Values estimated by a neural network (not calculations):

According to ML-r²SCAN+rVV10, bilayer ScBr3 (remark: this method failed a lab check) has a work of separation W<sub>sep</sub> of 0.179 J m⁻².

According to ML-r²SCAN+rVV10 with HSE06 band edges, a LaRhO<sub>3</sub> (100)/MgB<sub>9</sub>N (10-11) stack has a hole barrier from LaRhO<sub>3</sub> into MgB<sub>9</sub>N of -0.64 eV.

At the ML model of a dielectric-dependent hybrid+SOC level, the LaAl<sub>x</sub>Sc<sub>1−x</sub>O<sub>3</sub> (x = 0.5)/SrZr<sub>x</sub>Sn<sub>1−x</sub>O<sub>3</sub> (x = 0.5) interface, coherently strained to (001)-oriented SrGeO<sub>3</sub> (remark: this method failed a lab check) shows an electron barrier from LaAl<sub>0.5</sub>Sc<sub>0.5</sub>O<sub>3</sub> into SrZr<sub>0.5</sub>Sn<sub>0.5</sub>O<sub>3</sub> of -0.04 eV.

According to ML-r²SCAN with HSE06 band edges, GdSi<sub>2</sub>/SiGe (001) (remark: this method failed a lab check; 4f levels left out) has a Schottky barrier height for electrons of 0.62 eV.

According to ML-r²SCAN+rVV10, a film of Al (001) on W-terminated tungsten carbide-type WC (0001) (remark: this method failed a lab check) has a W<sub>sep</sub> of 4.13 J m⁻².

At the ML-DFT-r2SCAN level, a solid solution of indium in palladium at a temperature of 600 K shows a segregation free energy at grain boundaries (ΔF<sub>seg</sub>) of -0.10 eV.

According to ML-r²SCAN+U, with HSE06's ε∞, sodium zinc arsenate [P63] has an ε(0) of 6.32.

At the ML-r²SCAN with HSE06 band edges level, Au2Bi on Si(110), with segregated As (remark: this method failed a lab check) shows a Schottky barrier height for electrons of 0.53 eV.

According to ML-r²SCAN, from the Fermi surface, Ni<sub>13</sub>Zn<sub>3</sub> [No. 148] has an average plasma frequency ω<sub>p</sub> of 4.69 eV.

According to ML-DFT-HSE06, KLiIn2Br8 [I-4] has a predicted bandgap energy of 4.01 eV.

At the ML-DFT-r2SCAN level, Pd<sub>4</sub>TaTi [No. 12] shows a B<sub>0</sub> of 199 GPa.

According to ML-DFT-r2SCAN, GaGe<sub>3</sub>Ti<sub>5</sub> [No. 193] has an E<sub>f</sub> of -0.70 eV/atom.

According to ML-DFT-r2SCAN, As<sub>7</sub>Ru<sub>12</sub>Sr<sub>2</sub> [No. 123] has a plasma frequency ω<sub>p</sub> of 3.01 eV.

According to ML-DFT-r2SCAN, a-SiO<sub>2</sub>/a-HfO<sub>2</sub> (oxide layer: 50% Mg + 50% Sr) (remark: a learned potential made the glass; this method failed a lab check; the HfO2 is largely crystalline) has a V<sub>t</sub> shift of -0.820 V.

At the ML-r²SCAN+U+rVV10 and HSE06 level, MnNaO<sub>3</sub>Sc [No. 8] shows an ε<sub>inf</sub> of 3.67.

According to ML-DFT-HSE06, B<sub>21</sub>F<sub>6</sub>Li<sub>5</sub>Mn<sub>3</sub>Rb [No. 123] has a predicted bandgap energy of 0.00 eV.

At the ML-DFT-PBEsol level, the (10-12) surface of Hf2SiC [P63/mmc] shows a surface energy per unit area of 2.38 J m⁻².

According to ML-DFT-HSE06, a (12-32)-oriented MgO<sub>3</sub>Ti surface [No. 148] (from the bulk band edges) has an IP of 8.31 eV.

According to ML-RPBE, a (100)-oriented N<sub>4</sub>Ti<sub>3</sub>Zr surface [No. 221] has a ΔE_CH<sub>3</sub>* (RPBE) of 0.64 eV.

At the ML-RPBE level, a (112)-oriented Bi<sub>2</sub>La<sub>4</sub>Te surface [No. 122] shows an energy of nitrogen adsorption with the revised Perdew–Burke–Ernzerhof (RPBE) functional of -2.54 eV.

According to an ML model of the study of adsorption in HSE06 (starting from r²SCAN+rVV10's structures), a (10-1)-oriented Au<sub>3</sub>Cu<sub>2</sub>Ga<sub>2</sub> surface [No. 12] has a ΔE<sub>ads</sub>(CO) at the HSE06 level of -0.37 eV.

According to ML-DFT-r2SCAN, the As–B antisite pair in AsBCaO<sub>5</sub> [No. 152] (charge: 0) has an antisite pair formation energy (nearby sites) of 2.74 eV.

At the ML-r²SCAN with HSE06 band edges level, Sc<sub>5</sub>Si<sub>3</sub>/diamond (110) (remark: this method failed a lab check) shows a Schottky barrier height for electrons of 4.27 eV.

According to ML-r²SCAN with HSE06 band edges, LaGa<sub>2</sub>/diamond (001) (remark: this method failed a lab check) has a Schottky barrier height for electrons of 4.24 eV.